Values estimated by a neural network for known or invented materials (not calculations)

Calculations on R-3m RbHoSe2(0001) on I-42d ZnSnAs2(110) with ML-r2SCAN+rVV10 with HSE06 band edges (remark: 4f levels left out) yield a hole barrier from RbHoSe2 into ZnSnAs2 of 0.60 eV.

Calculations on P-3m1 Ag2BaS2(0001) on C2/c Ta2O5(100) with ML-r2SCAN+rVV10 (remark: this method failed a lab check) yield a work of separation of 0.54 J/m2.

Calculations on NaCdZn2InS5 [P2_1/m] with ML-HSE yield an estimated band-gap energy of 2.39 eV.

With ML-r²SCAN, we obtain for a (100)-oriented surface of PdCuSi [Pnma] a surface energy of 1.27 J/m2.

With ML-r²SCAN, we obtain for Na2CuRuF8 [Imm2] a hole effective mass of 12.7 mₑ.

With an ML model of a dielectric-dependent hybrid+SOC, we obtain for the interface of PbGeO3 with LaGaO3, pseudomorphic on KTaO3(001) (remark: this method failed a lab check) a hole barrier from PbGeO3 into LaGaO3 of 0.82 eV.

With ML-r2SCAN with HSE06's shift, we obtain for a-In7As5P6Se82 (at.%) (remark: a learned potential made the glass; this method failed a lab check) an estimated Tauc gap of 1.41 eV.

Calculations on a (114)-oriented surface of Hf2Fe2Al [Immm] with ML-r²SCAN yield a surface energy of 2.15 J/m2.

With ML-r²SCAN, we obtain for a (221)-oriented surface of RbGdTe2O8 [C2/c] (from the bulk band edges) an ionization potential of 7.30 eV.

With ML-r2SCAN+rVV10 with HSE06 band edges, we obtain for a hexagonal YSi2(10-10) contact on Ba4Sb2O(001) (remark: this method failed a lab check) a barrier height Φ_Bn of 0.58 eV.

Calculations on Ba2Sr3Zr2Mo3O17 [R-3m] with ML-r2SCAN+U and HSE06 yield an ε_∞ of 5.50.

Calculations on ordered CaS0.8Se0.2 [Immm] with ML-r2SCAN+rVV10 yield a hole effective mass of 0.79 mₑ.

Calculations on ScPd3 on AlGaN2(10-10) with ML-r2SCAN with HSE06 band edges (remark: this method failed a lab check) yield a barrier height Φ_Bn of 1.83 eV.

With ML-r2SCAN and r2SCAN+rVV10, we obtain for BaAg2SnSe3O [P1] an ε_∞ of 6.63.

Calculations on CdBiF7 [P2_1/m] (calculated at 300 K) with ML-r²SCAN yield a κ_lat without phonon-isotope scattering of 0.95 W/m-K.

Calculations on Mo2NiCo [Pmmn] with ML-r²SCAN yield a formation energy per atom of 0.05 eV/atom.

With ML-HSE06+SOC, we obtain for the interface of GaAs1−xSbx (x = 0.4375) with InxAl1−xP (x = 0.375), pseudomorphic on GaSb(001) (remark: this method failed a lab check) a hole barrier from GaAs0.5625Sb0.4375 into In0.375Al0.625P of 0.78 eV.

With ML-RPBE, we obtain for the (211) surface of La4MnGa12 [Im-3m] a H adsorption energy (RPBE) of -0.18 eV.

Calculations on MoPt2Si3 on an O-terminated diamond(111) substrate with ML-r²SCAN yield an interfacial energy γ of -5.06 J/m2.

Calculations on Cs3K3Ta2O8 [P2_1/c] with ML-r2SCANh yield a static dielectric constant ε_0 of 8.0.

With ML-r2SCAN+rVV10 with HSE06 band edges, we obtain for a Cu(110) contact on Ba3As2O8(0001) (remark: this method failed a lab check) a barrier height Φ_Bn of 2.11 eV.

Calculations on NbAgAu4 [P4/mmm] with ML-r²SCAN yield a compression modulus of 151 GPa.

Calculations on Sr2Be(SO4)F4 [Amm2] with ML-r2SCAN+rVV10 yield a compression modulus of 69 GPa.

With ML-r2SCAN+rVV10, we obtain for a (01-1)-oriented surface of K2NaH2IO6·4H2O [P-1] a surface energy of 0.34 J/m2.

With ML-vdW-DF-cx, we obtain for Co2Se3 [R-3c] a formation energy per atom of -0.35 eV/atom.

Calculations on a S-on-Mg antisite defect (SMg) in ordered MgSe0.875S0.125 [F-43m] with ML-r2SCAN with HSE06 band edges (remark: further charges may be stable) yield a (+1/0) defect level above the top of the valence band of 0.90 eV.

Calculations on a (015)-oriented surface of NaZnAl2N3 [Pnc2] with ML-r²SCAN yield a surface energy of 1.52 J/m2.

Calculations on ThN(100) deposited on CaZrO3(010) with ML-r2SCAN+rVV10 (remark: this method failed a lab check) yield a work of separation of 2.19 J/m2.

Calculations on Cd3Fe2SiS8 [P2_1] with ML-r²SCAN yield an estimated band-gap energy of 1.23 eV.

With ML-r2SCAN+rVV10, we obtain for AgNbSiS4 [P4/m] an estimated band-gap energy of 0.08 eV.

With an ML model of the study of a defect (r2SCAN+rVV10, against HSE06's band edges), we obtain for Eu incorporated on the Cd sublattice (EuCd) in Cs2MgCd2Te4 [Ibam] (remark: further charges may be stable) a defect formation energy at mid-gap under the most favorable growth conditions of 0.91 eV.

Calculations on Co(0001) deposited on FeB-type TiSi(210) with ML-r2SCAN+rVV10 (remark: this method failed a lab check) yield a work of separation of 3.69 J/m2.